These calculated values have been blurred a little, so none is exact.

Based on approximate r²SCAN with HSE06 band edges, the electron injection barrier for InAlAs2(001) with a Na overlayer (remark: this method failed a lab check: a barrier's change between two contacts on one III–V crystal; this method failed a lab check: a barrier's change between two nitrides or other such compounds on Si or Ge) is estimated at about 0.3 eV.
The short answer is that the approximate HSE06 metastable (2-/1-) level's depth below the conduction band minimum for a pair made of a scandium dopant on a hafnium site and an yttrium dopant on a hafnium site (ScHf–YHf) in monoclinic HfO2 (P2_1/c, no. 14) is about 5.36 eV.
Density functional theory with approximate r2SCAN puts the segregation energy at the most favorable site for a solid solution of chlorine in titanium at a temperature of 800 K at about -0.36 eV.
Q: What is the approximate r²SCAN+rVV10 with HSE06 band edges hole injection barrier for P-3m1 SiTe2(0001)/I4/m Ga2Te5(101) (remark: this method failed a lab check: a barrier's change between two metals on one substrate)? A: about 0.5 eV.
Question: For monolayer GaSe on Td-WTe2 (remark: this method failed a lab check: a barrier's change between two contacts, against spectra), what is the electron injection barrier in approximate r²SCAN+rVV10 with HSE06 band edges? Answer: 1.40 eV.
The approximate r²SCAN+rVV10 with HSE06 band edges conduction band offset ΔEc (positive if lower in WSe2) for monolayer W0.25Mo0.75S2 stacked on monolayer WSe2 is -0.45 eV.
According to approximate r2SCAN, the E_bind (energy cost of separating the pair) for (v_Hf-v_O)•• from v_Hf× + v_O•• for a hafnium–oxygen divacancy (VHf–VO) in zircon-type HfSiO4 (remark: the host may rearrange around v_Hf–v_O(+2)) equals about 2.01 eV.
In this work, the ΔE_seg (AlN bulk → interface) for Bi in place of N at the interface of AlN on GaN(0001) (2.85×10¹⁴ per cm²) at the approximate r2SCAN level is about -2.10 eV.
Checked the approximate HSE06 migration barrier along [0 0 1] for O migration by the interstitial mechanism in Si3N4 (P63/m, β-phase, charge -2) and got 0.35 eV.
Evaluating the upper-bound migration barrier for 2D percolation within the (1 0 0) plane for H_i migration in orthorhombic Si2N2O (charge state +1) with approximate r2SCAN gives 1.4 eV.
If approximate HSE06 is used for a pair made of an arsenic dopant on a nitrogen site and a fluorine interstitial defect (As_N–F_i) in alpha-GaN (remark: the host may rearrange around As_N–F_i(+1); As_N–F_i can rearrange into a lower defect), the resulting metastable (0/1+) level's depth below the conduction band minimum is 1.63 eV.
Within the approximate r²SCAN+rVV10 approximation, the work of separation per unit area for Fm-3m MgO(100) on top of C2/m Ga2O3(100) takes the value 2.26 J/m^2.
